These calculated values have been blurred a little, so none is exact

[approximate HSE06] monoclinic hafnium dioxide in P2_1/c, complex formed by a N atom occupying an O lattice site and a Sn atom occupying a Hf lattice site (remark: some electrons of N_O–Sn_Hf(-3) may be the host's own): complex binding energy (positive means attraction) for (N_O-Sn_Hf)^{3-} from N_O^{-} + Sn_Hf^{2-} = -0.7 eV